According to ML-DFT-HSE06, chromium at the indium position in perovskite bismuth indate [Pna2₁, orthorhombic] (remark: further charges may be stable) has an acceptor level (0/1−) above E_v of 2.80 eV.
At the ML-r²SCAN with HSE06 band edges level, potassium at the barium position in Ba₂ZnSi₂O₇ [C2/c, monoclinic] (remark: further charges may be stable) shows an acceptor level (0/1−) above E_v of 1.35 eV.
At the ML-r²SCAN with HSE06 band edges level, tin at the bismuth position in magnesium bismuthate [P4₂/mnm, tetragonal] (remark: further charges may be stable) shows an acceptor level (0/1−) above E_v of 0.57 eV.
At the ML-DFT-HSE06 level, Hf vacancy in Ca3Hf3MoN8 [R-3m] (remark: further charges may be stable) shows an acceptor level (0/1−) above E_v of 0.80 eV.
At the ML-r²SCAN with HSE06 band edges level, lithium at the magnesium position in magnesium metasilicate [R3̄, rhombohedral] (remark: further charges may be stable) shows an acceptor level (0/1−) above E_v of 1.63 eV.
According to ML-r²SCAN+rVV10 with HSE06 band edges, tellurium at the phosphorus position in Ba₂CaP₂ [Ibam, orthorhombic] (remark: further charges may be stable) has an acceptor level (0/1−) above E_v of 1.71 eV.
At the ML-DFT-HSE06 level, nitrogen at the sulfur position in CaB₄S₇ [Pmn2₁, orthorhombic] (remark: further charges may be stable) shows an acceptor level (0/1−) above E_v of 0.43 eV.